Estimates, from a fitted model

A: Zn2GeSe4 has an ML-estimated volume per atom of 24.0 Å³.